Machine-learning estimates, not calculations

| compound | symmetry | system | method | result |
|---|---|---|---|---|
| zinc-blende SiGe | F-43m | single Cr interstitial as a nearest neighbour of Pd at a site normally held by Ge, an ordered alloy | ML-estimated HSE06 | binding energy for Pd_Ge(0) + Cr_i(+1) → Pd_Ge–Cr_i(+1) 0.99 eV |
| monoclinic HfO2 | - | complex of substitutional W on the Hf site and Ti on the Hf sublattice at nearest-neighbour separation | ML-HSE06 | charge-neutral pair binding energy 0.12 eV |
| c-BN | - | Be at a B site next to an extra, interstitial Cl atom | ML-predicted HSE06 | binding energy (positive if they attract) (Be_B(-1) + Cl_i(+1) → Be_B–Cl_i(0)) 1.59 eV |
| silicon | - | S substituting for Si beside an Ag atom occupying a Si site | ML-predicted HSE06 | energy lowering upon pairing, Ag_Si(-1) + S_Si(0) → Ag_Si–S_Si(-1) 2.27 eV |
| α-quartz GeO2 | - | N at a site normally held by O next to B substituting for Ge | ML-estimated HSE06 | binding energy with the Fermi level at the conduction band's bottom -1.34 eV |
| monoclinic ZrO2 | - | complex of an interstitial K atom and Ta at a site normally held by Zr at nearest-neighbour separation | estimated HSE06 | neutral-state association energy 0.33 eV |
| 4H-SiC | P63mc | nearest-neighbour pair of an interstitial O atom and Nb on the Si sublattice | ML-predicted HSE06 | binding energy for Nb_Si(0) + O_i(-2) → Nb_Si–O_i(-2) 1.07 eV |
| sapphire (Al2O3) | - | one As atom in place of a host Al atom in the first coordination shell of Cl occupying one O site | ML-HSE06 | charge-conserving binding energy for As_Al(-2) + Cl_O(-1) → As_Al–Cl_O(-3) 2.22 eV |
| β-Ga2O3 | - | Sn replacing a Ga atom paired with a N_i interstitial | ML-predicted HSE06 | binding energy (positive if they attract) (Sn_Ga(+1) + N_i(+1) → Sn_Ga–N_i(+2)) -0.51 eV |
| quartz (SiO2) | P3221 | Hf on Si's site next to Sc on Si's site | ML-estimated HSE06 | energy gain upon Hf_Si(0) + Sc_Si(0) → Hf_Si–Sc_Si(0) 0.34 eV |
| orthorhombic Si2N2O | - | Re_Si-Zr_Si complex | ML-HSE06 | charge-neutral pair binding energy 0.41 eV |
| zinc-blende GaAs | - | extra, interstitial C atom next to interstitial H | ML-HSE06 | energy released by the reaction C_i(-1) + H_i(+1) → C_i–H_i(0) 1.87 eV |
| rutile TiO2 | - | substitutional K on the Ti site adjacent to a single F atom replacing O | ML-HSE06 | binding energy (positive if they attract) (Fermi level at mid-gap) 0.49 eV |
| Hf0.5Zr0.5O2 in hafnia's polar orthorhombic form, with Hf and Zr in alternate (001) planes | - | Cu on Zr's site next to N on O's site | estimated HSE06 | binding energy (positive if they attract) (between neutral defects) 3.27 eV |
| tetragonal SrTiO3 | - | Cl_i interstitial beside substitutional C on the Sr sublattice | ML-estimated HSE06 | binding energy evaluated at mid-gap 1.09 eV |
| crystalline InGaZnO4, with Ga and Zn ordered in rows | - | Sc on Ga's site next to Sn on Ga's site | ML-HSE06 | charge-neutral pair binding energy 0.04 eV |